Machine-learning estimates, not calculations

formula & space group & system & functional & migration barrier [eV] \\
\hline
cuprite Cu₂O & - & diffusion of interstitial Hf, q = +2 & estimated HSE06 & 0.97 \\
θ-Al₂O₃ & - & migration of the P_O–V_O pair, q = +1 & surrogate HSE06 & 2.79 \\
ZnSe & - & diffusion of interstitial Be, q = +2 & surrogate HSE06 & 0.75 \\
TiN & Fm-3m & Bi migration by the vacancy mechanism, rock-salt, on N's site, paired with a vacancy of N & ML-r²SCAN & 4.49 \\